Estimates for ideal, clean interfaces

We ran ML-r2SCAN+rVV10 on tetragonal GeO$_{2}$(100) covered by half-Heusler ZrCoBi(100) and found that its work of separation is 2.02 J/m².